# Estimates from a network trained on simulations for possibly hypothetical materials (not first-principles results)

We ran ML-r2SCAN meta-GGA on largely disordered Pb3Ru on amorphous HfO2 (remark: a learned potential made the glass; this method failed a lab check) and found that its effective work function (EWF) is 4.14 eV.

We ran ML-r2SCAN+rVV10 on NH₄(H₃PO₄)(H₂PO₄) in No. 14 and found that its mh* is 22.4 m0.